However they are worded, all statements below give machine-learned estimates of the named method's results, not calculations or measurements. Some random noise has been added.

The ML-DFT (r2SCAN) functional places the bulk-to-interface transfer energy (dopant energy at the best interface site minus that in the semiconductor) for PdIn on germanium(001) with a single Hf interstitial at the interface (remark: an idealized interface) at -2.6 eV.
With the ML-DFT (r2SCAN) functional, the interfacial work of separation (both surfaces relaxed, impurity retained by the one that binds it more strongly) for molybdenum(110) on bixbyite-structured yttrium oxide (110) with 6.3e14 O atoms per square centimetre between them (remark: not checked against measurements) works out to 1.13 J/m^2.
For an Ag interstitial paired with a Sc-for-Si substitution in zincblende Si0.5Ge0.5 (chemically ordered alloy), ML-hybrid DFT (HSE06) gives the pair binding energy for neutral pair from neutral constituents (positive = bound) as 1.42 eV.
Turning to titanium disilicide (111) (C54 type) coated with antimony(0001), with 11.6 atoms of Al per square nanometre at the boundary (remark: this method has passed no lab check, and failed one on pairs that react), the ML-r2SCAN+rVV10 work of separation amounts to 0.79 J/m^2.
For a layer of platinum(111) on a substrate of rock salt-structured magnesium oxide (110) with a sheet density of 1.1e15 Si atoms per cm² sandwiched between them (remark: not checked against measurements), ML-DFT (r2SCAN) gives the relaxed film-substrate work of separation as 0.5 J/m^2.
Within ML-r2SCAN+rVV10, the relaxed separation work (lower of the values for leaving the impurity on the film or on the substrate) for an interface holding an amount of Si equivalent to 0.91 ML between gold(111) and rhenium trioxide-structured rhenium trioxide (110) (remark: this method has passed no lab check, and failed one on pairs that react) comes to 1.5 J/m^2.
With exchange and correlation described by ML-hybrid DFT (HSE06), the complex binding energy (neutral defects, positive = bound) for the Pd_Ge-Na_i complex in Ge is about 1.4 eV.
Note that the ML-r2SCAN+rVV10 relaxed work of adhesion for a film of cobalt(0001) on Al-ended 211 MAX-structured Ti2AlN(0001) with a sheet density of 7.3e14 O atoms per cm² at the interface (remark: this method has passed no lab check, and failed one on pairs that react) is about 2.3 J/m^2.
Here the relaxed adhesion energy (work per area to split the interface, minimized over which surface keeps the impurity) for a layer of bismuth(0001) on a substrate of Al-ended 211 MAX-structured Nb2AlC(0001) with 7.2e14 atoms/cm² of Mn sandwiched between them (remark: not checked against measurements) is given by ML-DFT (r2SCAN) as about 1.38 J/m^2.
Going by ML-hybrid DFT (HSE06), the binding energy (positive if they attract) (between neutral defects) for Cu at an interstitial site adjacent to Ti on a lattice site in Ge should be about 1.2 eV.
In ML-DFT (r2SCAN), the dopant segregation energy (best interface site relative to the semiconductor interior, negative if the interface is preferred) associated with the Ni_i defect at the trimolybdenum silicide/silicon(111) interface (remark: an idealized interface) is -1.4 eV.
